Machine-learning estimates, not calculations

formula & theory & remark & ideal work of separation [J m⁻²] \\
\hline
film of tetragonal Ta$_4$N$_5$ (100) on cubic TaC (100) & ML-estimated r2SCAN+rVV10 & - & 2.34 \\
film of tetragonal NbTe$_4$ (110) on monoclinic Ni$_5$Ge$_3$ (100) & ML-estimated r2SCAN+rVV10 & - & 1.69 \\
film of cubic HfN (100) on cubic K (100) & ML-estimated r2SCAN+rVV10 & - & 0.4 \\
film of tetragonal VNi$_3$ (112) on cubic Pd (100) & ML-estimated r2SCAN+rVV10 & - & 4.44 \\
Sn (100)/Li$_3$PO$_4$ (010) & ML-estimated r2SCAN+rVV10 & this method failed a lab check: a work of adhesion's change between two substrates & 0.34 \\
Ce (111)/Mo$_2$C (111) & ML-estimated r2SCAN+rVV10 & this method has passed no lab check, and failed one on pairs that react & 3.62 \\
film of cubic Ni (110) on W (100) [Pm-3n] & ML-estimated r2SCAN+rVV10 & - & 5.3 \\
P-6m2 ZrTe(10-11) on R-3m As(0001) & ML-estimated r2SCAN+rVV10 & - & 1.44 \\
film of hexagonal NbN (10-12) on cubic KMgF$_3$ (110) & ML-estimated r2SCAN+rVV10 & this method failed a lab check: work of separation & 1.44 \\
Pm-3m NdCd(110) on Pnma Nb2C(100) & ML-estimated r2SCAN+rVV10 & - & 2.88 \\
film of cubic YMg (111) on cubic Rb$_2$O (111) & ML-estimated r2SCAN+rVV10 & this method failed a lab check: work of separation & 1.65 \\
film of tetragonal La$_2$BiO$_2$ (103) on tetragonal InGaSb$_2$ (112) [zincblende (110)] & ML-estimated r2SCAN+rVV10 & this method failed a lab check: work of separation & 0.73 \\
Pnnm Ti2Se(110) on Cmcm SrSn(111) & ML-estimated r2SCAN+rVV10 & - & 1.83 \\
R-3c LaAlO3(10-14) on Fm-3m PbS(100) & ML-estimated r2SCAN+rVV10 & - & 0.76 \\
film of cubic YbIn (111) on cubic TaC (100) & ML-estimated r2SCAN+rVV10 & - & 1.81 \\
film of cubic ScSb (100) on tetragonal ZrSiO$_4$ (110) & ML-estimated r2SCAN+rVV10 & this method failed a lab check: work of separation & 0.61 \\
film of cubic LuMg (110) on cubic Cs (110) & ML-estimated r2SCAN+rVV10 & - & 0.52 \\
film of cubic CoSi$_2$ (111) on tetragonal Hf$_2$Ge (101) & ML-estimated r2SCAN+rVV10 & - & 3.34 \\
film of trigonal TiTe$_2$ (0001) on rhombohedral AlF$_3$ (0001) & ML-estimated r2SCAN+rVV10 & this method failed a lab check: work of separation & 0.15 \\
film of triclinic HfZrO$_4$ (001) [baddeleyite (001)] on rhombohedral TeO$_3$ (01-12) & ML-estimated r2SCAN+rVV10 & - & 3.35 \\
film of monoclinic Sr$_2$Ru$_3$O$_{10}$ (100) on rhombohedral ScBO$_3$ (10-11) & ML-estimated r2SCAN+rVV10 & this method failed a lab check: work of separation & 0.77 \\
film of cubic RuAl (111) on hexagonal SrCuAs (11-20) & ML-estimated r2SCAN+rVV10 & this method failed a lab check: work of separation & 2.88 \\
Au (111)/TaB (101) & ML-estimated r2SCAN+rVV10 & this method has passed no lab check, and failed one on pairs that react & 2.88 \\
film of rhombohedral CuGaO$_2$ (01-12) on cubic CdTe (110) & ML-estimated r2SCAN+rVV10 & - & 0.4 \\